## LaRhAl4 [Pmma], (001) surface
ML-r2SCAN results
tensile surface stress averaged over directions: 1.11 N/m

## stannite Cu₂FeS₄Sn, (101) slab
ML-r2SCAN results
tensile surface stress averaged over directions: 0.12 N/m

## PdS₂ [Pa3̄, No. 205], (110) slab
ML-r2SCAN results
tensile surface stress averaged over directions: 1.26 N/m

## Be₄MgS₅ [R3m, No. 160], (101̄7) slab
ML-r2SCAN+rVV10 results
tensile surface stress averaged over directions: 0.44 N/m

## CdDy₄Li₄Mg₃Te₁₂ [P2₁/m, No. 11], (001) slab
ML-r2SCAN+rVV10 results
tensile surface stress averaged over directions: 0.07 N/m

## GeSc₄SiSn₂ [Imma, No. 74], (011) slab
ML-r2SCAN results
tensile surface stress averaged over directions: 0.88 N/m

## AlC₆Ti₃W₄ [P6₃, No. 173], (213̄0) slab
ML-r2SCAN results
tensile surface stress averaged over directions: 2.70 N/m

## Mn₂O₈SnTe [Cmmm, No. 65], (010) slab
ML-r2SCAN+U results
tensile surface stress averaged over directions: 1.53 N/m

## Au₂Fe₃Se [P6/mmm, No. 191], (101̄0) slab
ML-r2SCAN results
tensile surface stress averaged over directions: 0.83 N/m

## AgSbSr [P6̄2m, No. 189], (202̄1) slab
ML-r2SCAN+rVV10 results
tensile surface stress averaged over directions: 0.30 N/m

## CaH₂N₃NaNi₂O₁₂ [C2/c, No. 15], (111̄) slab
ML-r2SCAN+U results
tensile surface stress averaged over directions: 0.25 N/m

## AlGa₂MgSr₆ [P6₃/mmc, No. 194], (0001) slab
ML-r2SCAN results
tensile surface stress averaged over directions: 0.18 N/m

## LiHCO₃ [P1̄, No. 2], (100) slab
ML-r2SCAN results
tensile surface stress averaged over directions: 0.23 N/m

## Cu₄ScY [P4/mmm, No. 123], (110) slab
ML-r2SCAN results
tensile surface stress averaged over directions: 1.68 N/m

## Au₂LaSbSn [P4/nmm, No. 129], (001) slab
ML-r2SCAN results
tensile surface stress averaged over directions: 0.85 N/m

## BaS₇Si₂Zr [P2₁/c, No. 14], (010) slab
ML-r2SCAN results
tensile surface stress averaged over directions: 0.08 N/m